Surrogate-model predictions for materials that may not exist

crystal, space group, theory, predicted energy band gap [eV]
Ga₁₄Al₃Sc₁₈Y₃, P2₁/m, ML-DFT-r2SCAN, 0.00
Al₂Pd₈Hf, Immm, ML-DFT-r2SCAN, 0.00
Sn₂Co₃Sb, Cmcm, ML-DFT-r2SCAN, 0.00
TiAl₂Be₇B₂O₁₅, R3m, ML-DFT-r2SCAN, 3.20
SnNaAs, R-3m, ML-r2SCAN+rVV10, 0.10
AlNa₂SbSe₄, P2/m, ML-DFT-r2SCAN, 1.01
RaSr6Bi3Fe3O16, I4mm, ML-r2SCAN+U, 0.84
Ag₅I₅H₂, C2/m, ML-DFT-r2SCAN, 1.77
Ta4Rh4Ir4Sc3Al, P-43m, ML-DFT-r2SCAN, 0.00
Hg₆HfAs₇P₇, R3, ML-r2SCAN+rVV10, 0.52
In₉Cu₄Ge₂Pd₉, P4/mmm, ML-DFT-r2SCAN, 0.00
Cd₂NaK₇O₆, I4/mmm, ML-r2SCAN+rVV10, 1.63
GeNb₃S₆, P6₃/mcm, ML-DFT-r2SCAN, 0.00
V12Pt3Al, Pmmm, ML-DFT-r2SCAN, 0.00
RuMnAgF₆, P-31c, ML-r2SCAN+U, 1.06
UCsP₃O₁₁, P2₁/c, ML-rev-vdW-DF2, 2.00
Na4ZnO4, P-1, ML-r2SCAN+U, 2.00
CoCrF5, Immm, ML-r2SCAN+U+rVV10, 3.19
Zr₂₄Sc₇CuO₄₈, P1, ML-DFT-r2SCAN, 0.52
H₂ScI₆O₁₈, R-3, ML-DFT-r2SCAN, 0.00
C₁₇H₂₃NO₄, I-4, ML-DFT-r2SCAN, 4.27
Co(HTeO3)2·2H2O, P21/c, ML-r2SCAN+U+rVV10, 3.29
Th₆Sb₇W₃Se₅S₃, P4mm, ML-r2SCAN+rVV10, 0.00
GaTh₄AsN₂, P-6m2, ML-DFT-r2SCAN, 0.00
Co₂Rb₃Br₈, R-3m, ML-r2SCAN+U+rVV10, 0.00
C12H10CuIN6, P-1, ML-r2SCAN+rVV10, 1.33
PaZrC2, R-3m, ML-DFT-r2SCAN, 0.00
Pd₂As₂O₇, C2/m, ML-DFT-r2SCAN, 1.03
RuIr₂Sc₃, P-3m1, ML-DFT-r2SCAN, 0.00
PdMo₂Se₂S₄, C2/m, ML-r2SCAN+rVV10, 0.00
C14H18Br2N2O2Ti, Cc, ML-r2SCAN+rVV10, 2.73
Sn₇PbZn₁₆Si₈P₃₂, I-4, ML-r2SCANh, 1.78